Q: What does ML-DFT (r2SCAN) give for orthorhombic Au₃Cu₂Co₂Sc in #34?
A: The density is 12.4 g/cc.

Q: What does ML-DFT (r2SCAN) give for tetragonal Sc₄O in #139?
A: The spectral width of the hyperbolic regime is 0.000 eV.

Task: estimate the ML-DFT (r2SCAN) result for tetragonal SnTaBa in #129.
Answer: SOC-corrected formation energy -0.27 eV per atom

Q: What does ML-DFT (r2SCAN) give for tetragonal CoInSc₅O₃ in #123?
A: The elastic stiffness C33 is 213 GPa.